Neural-network predictions for materials that may not exist.

ML-r2SCAN gives ErAu2 on O-terminated diamond(001) an interface energy of -4.3 J/m².
ML-r2SCAN predicts that the NbIr–Si(001) interface, with Ca segregated at the interface has an interface energy of 0.1 J/m².
ML-r2SCAN gives the Er3Si5–GaN(10-10) interface an interface energy of 0.1 J/m².
ML-r2SCAN predicts that the Zn–diamond(111) interface has an interface energy of 3.3 J/m².
ML-r2SCAN gives the ZrGa2–c-BN(110) interface an interface energy of 3.2 J/m².
ML-r2SCAN predicts that Ta2Si on BeTe(110) has an interface energy of 1.6 J/m².
ML-r2SCAN gives the NbPt2–CdTe(001) interface an interface energy of 1.2 J/m².
ML-r2SCAN gives the YH2–CdS(000-1) interface an interface energy of -1.9 J/m².
ML-r2SCAN gives the ZrVSi–GaAs(001) interface an interface energy of 0.0 J/m².
ML-r2SCAN predicts that the PtAl2–InGaAs2(110) interface has an interface energy of 0.8 J/m².
ML-r2SCAN gives the TaPd3–Si(001) interface an interface energy of 0.1 J/m².
ML-r2SCAN gives the TaC–ZnTe(001) interface an interface energy of 1.4 J/m².
ML-r2SCAN predicts that RuSb on AlGaSb2(001) has an interface energy of 0.5 J/m².
ML-r2SCAN predicts that TiNi3 on ZnO(0001) has an interface energy of -0.4 J/m².
ML-r2SCAN predicts that the ErSi–BeTe(001) interface has an interface energy of -0.1 J/m².
ML-r2SCAN predicts that CrB on Si(111), with segregated Sn has an interface energy of 1.7 J/m².